## rhombohedral AlGa2Cu4Y [R-3m]
ML-DFT-r2SCAN results
N(E_F): 0.338 per eV per atom

## orthorhombic GaPdSe [Pca21]
ML-DFT-r2SCAN results
N(E_F): 0.354 per eV per atom